Estimated by a model fitted to DFT

Q: What does estimated HSE06 give for the nearest-neighbour pair of the Ni interstitial and substitutional Si on the In site in zinc-blende InP?
A: The pair binding energy at total charge +1 is 0.15 eV.

Q: What does surrogate HSE06 give for the K_Si-Li_Si pair in alpha-quartz SiO2 in P3221?
A: The binding energy (attraction positive) for K_Si(-3) + Li_Si(-3) → K_Si–Li_Si(-6) is -2.62 eV.